Properties predicted by machine learning for possibly hypothetical materials (not simulated directly).

[ML-HSE06 + spin-orbit coupling] ZnO/In0.375Al0.1875Ga0.4375N on a (10−10) ZnO substrate (remark: this method failed a lab check): electron barrier from the first layer into the second layer = -0.34 eV
[ML-HSE06 + spin-orbit coupling] InxGa1−xAs (x = 0.4375)/ZnxCd1−xSe (x = 0.5) on a (110) InP substrate (remark: this method failed a lab check): electron barrier from the first layer into the second layer = 0.23 eV
[ML-HSE06 + spin-orbit coupling] In0.75Ga0.25As0.375P0.625/Ge on a (110) GaP0.375Sb0.625 substrate (remark: this method failed a lab check): electron barrier from the first layer into the second layer = -0.18 eV
[ML-HSE06 + spin-orbit coupling] InxGa1−xAs (x = 0.9375)/In0.8125Ga0.1875As0.625Sb0.375 on a (001) InSb substrate (remark: this method failed a lab check): electron barrier from the first layer into the second layer = 0.17 eV